These calculated values have been blurred a little, so none is exact.

For a system consisting of vacancy-assisted diffusion of substitutional carbon on oxygen sites in strontium titanate (I4/mcm, tetragonal, charge state 0), the approximate HSE max. E_TS over solute jumps is about 2.33 eV.
If you need the (+2/+1) charge transition level above the VBM for Al on Sn's site next to In on Sn's site in rutile SnO2 (P42/mnm) (remark: Al_Sn–In_Sn(+2) can rearrange into a lower defect; the host may rearrange around Al_Sn–In_Sn(+2); the host may rearrange around Al_Sn–In_Sn(+1)), approximate HSE gives about 0.32 eV.
Next is migration of the cobalt interstitial in scandium oxide (Ia-3, bixbyite, charge state +3) (remark: r2SCAN's barrier changed by -0.30 eV from the smaller supercell to the larger, so it may not be converged in the cell's size; At the highest saddle the closed shell isn't the lowest electronic state; If the spin changes on the way, to 2 unpaired electrons, the barrier in r2SCAN in the smaller cell could be as low as 2.16 eV; If the spin changes on the way, to 4 unpaired electrons, the barrier in r2SCAN could be as low as 2.07 eV; If the spin changes on the way, to 4 unpaired electrons, the barrier in HSE06 could be as low as 1.94 eV), where approximate HSE puts the E_m (3D) at about 3.05 eV.
For the antimony–antimony complex (Sb(Si)–Sb(Si)) in silicon-I, the E(d = 5.45 Å) − E(nearest pair) for q = +2 (lowest found) at the approximate r²SCAN level of theory is about -0.5 eV.
Approximate HSE | Ge on (111) Si with Sb substitution for either Ge or Si at the interface (1.95×10¹⁴ cm⁻²) | segregation energy from bulk Si | 0.04 eV
For reference, the approximate HSE change in the band offsets of In0.25Ga0.75N relative to GaN for As substituting for N at the In0.25Ga0.75N/GaN(0001) heterointerface (2.85×10¹⁴ cm⁻²) is about -0.1 eV.
Applied to the Ta(110)–ML WSSe (S side down) interface, approximate r2SCAN+rVV10 gives the unrelaxed work of adhesion as 1.89 J/m².
As for the silicon–carbon complex (Si(N)–C(N)) in β-silicon nitride (remark: the host may rearrange around C_N–Si_N(+2)), the metastable (+2/+1) charge transition level above the VBM with approximate r²SCAN comes out at -0.2 eV.
Our approximate r²SCAN estimate of the grain boundary segregation free energy for the Al host with Au solute at T = 750 K is -0.5 eV.
